# Properties predicted by machine learning for materials that may not exist (not first-principles results)

ML-r²SCAN+rVV10 gives the (10-1) surface of Lu2O3 in C2/m an ionization potential of 6.0 eV.